Surrogate-model predictions

estimated HSE06 predicts that the N_i-Al_Si complex in 4H-silicon carbide (remark: shallow levels aren't counted) has a transition level ε(-/2-) measured from the VBM of 2.65 eV.
surrogate HSE06 gives the Sr_In-Sn_In complex in bixbyite indium oxide an association energy (positive means attraction) for Sn_In^+ + Sr_In^- ⇌ (Sn_In-Sr_In)^0 of 0.47 eV.
ML-predicted HSE06 gives the Va_Hf-Se_O complex in ferroelectric orthorhombic hafnium oxide an association energy (positive means attraction) for Se_O^2+ + Va_Hf^0 ⇌ (Se_O-Va_Hf)^2+ of 6.12 eV.
estimated HSE06 gives the Pt_Ge-Ga_Ge complex in alpha-germanium (remark: shallow levels aren't counted) a transition level ε(0/-) measured from the VBM of 0.33 eV.
ML-predicted HSE06 gives the Ti_Ge-Ta_Ge complex in alpha-quartz germanium dioxide (remark: shallow levels aren't counted) a transition level ε(+/0) measured from the VBM of 5.03 eV.
estimated HSE06 predicts that Ga on In's site next to Mg on In's site in zinc-blende InP in F-43m has an association energy (positive means attraction) for Ga_In^0 + Mg_In^- ⇌ (Ga_In-Mg_In)^- of -0.01 eV.
surrogate HSE06 gives Al on Ge's site next to Ga on Si's site in zinc-blende SiGe in F-43m (an ordered alloy) an association energy (positive means attraction) for neutral defects of -0.06 eV.
ML-estimated HSE06 predicts that the H_i-B_C complex in cubic diamond (carbon) has an association energy (positive means attraction) for B_C^- + H_i^+ ⇌ (B_C-H_i)^0 of 2.07 eV.
ML-estimated HSE06 predicts that the Va_Al-Te_N complex in wurtzite aluminum nitride has an association energy (positive means attraction) for Fermi level in the middle of the gap of 4.44 eV.
ML-estimated HSE06 gives Pd_i migration in wurtzite gallium nitride (q = +3) a migration barrier of 1.62 eV.
ML-predicted r2SCAN predicts that Ge_i migration in bixbyite scandium oxide (q = +2) has a migration barrier of 1.69 eV.
surrogate HSE06 predicts that As on Zr's site next to La on Zr's site in monoclinic ZrO2 in P21/c has an association energy (positive means attraction) for As_Zr^+ + La_Zr^+ ⇌ (As_Zr-La_Zr)^2+ of 0.68 eV.
ML-HSE06 predicts that As on Ga's site next to Fe on Ga's site in β-Ga2O3 in C2/m has an association energy (positive means attraction) for neutral defects of 0.03 eV.
estimated HSE06 predicts that the W_Zr-Al_Hf complex in monoclinic ordered Hf0.5Zr0.5O2 in Pc (ordered alloy) (remark: shallow levels aren't counted) has a transition level ε(-/2-) measured down from the CBM of 0.66 eV.
estimated HSE06 gives the Cr_Si-B_Si complex in diamond cubic silicon in Fd-3m an association energy (positive means attraction) for B_Si^- + Cr_Si^2+ ⇌ (B_Si-Cr_Si)^+ of 0.84 eV.
estimated r2SCAN predicts that B_i migration in α-quartz silica (q = 0) has a migration barrier of 2.1 eV.
surrogate HSE06 predicts that Ag on Si's site next to Mg on Si's site in beta-Si3N4 in P63/m (remark: shallow levels aren't counted) has a transition level ε(3-/4-) measured from the VBM of 3.03 eV.
ML-HSE06 predicts that the Sr_In-La_Ga complex in monoclinic InGaZnO4 (IGZO) in P2/m (ordered alloy) has an association energy (positive means attraction) for La_Ga^0 + Sr_In^0 ⇌ (La_Ga-Sr_In)^0 of 0.23 eV.
ML-HSE06 predicts that the Zn_Y-In_Y complex in cubic yttrium oxide (remark: shallow levels aren't counted) has a transition level ε(-/3-) measured from the VBM of 5.33 eV.
surrogate HSE06 predicts that the Va_O-Se_O complex in theta-alumina has an association energy (positive means attraction) for Se_O^0 + Va_O^- ⇌ (Se_O-Va_O)^- of 0.73 eV.
ML-predicted HSE06 gives C on Sn's site next to Sc on Sn's site in rutile SnO2 in P42/mnm (remark: shallow levels aren't counted) a transition level ε(0/-) measured down from the CBM of 1.47 eV.
ML-estimated HSE06 gives Ag on B's site next to As on B's site in cubic BAs in F-43m an association energy (positive means attraction) for neutral defects of 1.91 eV.
surrogate HSE06 gives the Be_Ga-B_Ga complex in zinc-blende gallium arsenide an association energy (positive means attraction) for neutral defects of -0.07 eV.
ML-r2SCAN gives Cd_i migration in rhombohedral lanthanum aluminate (q = +2) a migration barrier of 1.13 eV.
surrogate HSE06 predicts that the C_O-C_O complex in wurtzite zinc oxide has an association energy (positive means attraction) for neutral defects of 1.61 eV.
ML-r2SCAN gives Mo_i migration in cuprite cuprous oxide (q = +1) a migration barrier of 0.98 eV.
estimated HSE06 predicts that Au_i migration in fluorite-type calcium fluoride (q = +1) has a migration barrier of 1.23 eV.
surrogate HSE06 predicts that the Zn_Sr-Si_Sr complex in antiferrodistortive strontium titanate has an association energy (positive means attraction) for Si_Sr^2+ + Zn_Sr^+ ⇌ (Si_Sr-Zn_Sr)^3+ of 0.35 eV.